Estimates, from a fitted model

Columns: ML-estimated refractive index; ML-estimated heat of formation [eV per atom]; ML-estimated highest phonon frequency ω_max [cm⁻¹]
SrZn(SiO3)2: 1.72 -3.02 1100
Sr2LuAsS6: 2.33 -1.62 410
CsO8Si3Yb: 1.59 -3.23 1200
K2Ge3OF12: 1.39 -2.76 790
Ag2ScSi2O6Br: 1.89 -2.41 1000
RbInO2: 1.92 -1.82 490
AlGe2HO6: 1.70 -2.21 1900
SrZrSi3O9: 1.66 -3.36 1100
Rb2Mg2Se3O12: 1.60 -1.65 980
Ba2Sb8Sc2S2Se15: 3.85 -0.82 270
Ga(HO)3 (P21/c, #14): 1.65 -1.49 3200
Yb4Dy3Mg2Tl3Se14: 2.67 -1.67 240
cesium dibromoiodate(I): 1.84 -1.17 190
Na2BeAlF7: 1.33 -3.53 920
Ca2Mn3AsI7: 2.28 -1.14 230
SrHg0.5Zn0.5As2O7: 1.78 -1.85 940
In0.6Ga0.4N: 2.58 -0.32 680
selenium hydride: 1.84 -0.06 3100
Tl1.85Cd0.15Mn2O7: 2.84 -1.47 700
AgTl(SO4)2: 1.77 -1.21 1200
In2Au5F21: 1.63 -1.49 630